Surrogate-model predictions

According to ML-r²SCAN+rVV10, TaSi2(10-10) (P6422) on an AlB2(10-11) (P6/mmm) substrate has an interfacial work of separation of 3 J/m².

According to ML-r²SCAN+rVV10, ScRh3(110) (Pm-3m) on a La2O3(0001) (P-3m1) substrate (remark: this method failed a lab check: work of separation) has an interfacial work of separation of 1.5 J/m².

According to ML-r²SCAN+rVV10, Fm-3m ThO2(111) on Pnma SrY2O4(001) has an interfacial work of separation of 1.1 J/m².

At the ML-r²SCAN+rVV10 level, Pt2B(10-10) (P63/mmc) on an Os(10-10) (P63/mmc) substrate shows an interfacial work of separation of 4.4 J/m².

At the ML-r²SCAN+rVV10 level, Ti5Si4(001) (P41212) on an AuZn(100) (Pm-3m) substrate shows an interfacial work of separation of 3 J/m².

At the ML-r²SCAN+rVV10 level, a film of Pb(001) on ThO2(110) (remark: this method failed a lab check: a work of adhesion's change between two substrates) shows an interfacial work of separation of 0.6 J/m².

According to ML-r²SCAN+rVV10, Ni(100) (Fm-3m) on a Th(111) (Fm-3m) substrate has an interfacial work of separation of 4.2 J/m².

According to ML-r²SCAN+rVV10, NbIr(110) (P4/mmm) on a SnO2(100) (P42/mnm) substrate (remark: this method failed a lab check: work of separation) has an interfacial work of separation of 3.1 J/m².

At the ML-r²SCAN+rVV10 level, TiIr3(100) (Pm-3m) on a ZrPtGe(001) (Pnma) substrate shows an interfacial work of separation of 4.7 J/m².

At the ML-r²SCAN+rVV10 level, Cd2GeAs4(001) (Pnma) on a Cs2SnCl6(100) (Fm-3m) substrate shows an interfacial work of separation of 0.2 J/m².

At the ML-r²SCAN+rVV10 level, PrPt2(100) (Fd-3m) on a Co2AlSi2(01-11) (P-3m1) substrate shows an interfacial work of separation of 3.2 J/m².

At the ML-r²SCAN+rVV10 level, SrPd2(100) (Fd-3m) on a Ca3WO6(010) (P21/c) substrate (remark: this method failed a lab check: work of separation) shows an interfacial work of separation of 1.3 J/m².

At the ML-r²SCAN+rVV10 level, RbI(110) (Fm-3m) on a Si2N2O(110) (Cmc21) substrate shows an interfacial work of separation of 0.5 J/m².

At the ML-r²SCAN+rVV10 level, HfGe2(010) (Cmcm) on a Ho(10-10) (P63/mmc) substrate shows an interfacial work of separation of 3.3 J/m².

At the ML-r²SCAN+rVV10 level, Rh(110) (Fm-3m) on an Ir2Si(100) (Pnma) substrate shows an interfacial work of separation of 5.2 J/m².

According to ML-r²SCAN+rVV10, Dy(0001) (P63/mmc) on a RbCl(100) (Fm-3m) substrate (remark: this method failed a lab check: work of separation) has an interfacial work of separation of 0.4 J/m².

At the ML-r²SCAN+rVV10 level, P213 RhSi(100) on Fm-3m Na2Se(110) (remark: this method failed a lab check: work of separation) shows an interfacial work of separation of 0.9 J/m².

According to ML-r²SCAN+rVV10, Pt2B(0001) (P63/mmc) on a LiTa3O8(110) (C2/c) substrate (remark: this method failed a lab check: work of separation) has an interfacial work of separation of 0.8 J/m².

At the ML-r²SCAN+rVV10 level, a film of Pb(001) on Li2CO3(001) (remark: this method failed a lab check: a work of adhesion's change between two substrates) shows an interfacial work of separation of 0.3 J/m².

According to ML-r²SCAN+rVV10, Al(111) (Fm-3m) on a BaBr2(001) (Pnma) substrate (remark: this method failed a lab check: work of separation) has an interfacial work of separation of 0.3 J/m².

According to ML-r²SCAN+rVV10, Fd-3m Bi2Ru2O7(110) on Pm-3m RbAu(110) (remark: this method failed a lab check: work of separation) has an interfacial work of separation of 0.9 J/m².

At the ML-r²SCAN+rVV10 level, LuIr2(110) (Fd-3m) on an AgInTe2(110) (I-42d) substrate (remark: this method failed a lab check: work of separation) shows an interfacial work of separation of 2.3 J/m².

At the ML-r²SCAN+rVV10 level, VN(100) (Fm-3m) on a ThSe2(101) (Pnma) substrate (remark: this method failed a lab check: work of separation) shows an interfacial work of separation of 0.5 J/m².

According to ML-r²SCAN+rVV10, LaAlO3(01-12) (R-3c) on a K3AuO(100) (Pm-3m) substrate has an interfacial work of separation of 0.8 J/m².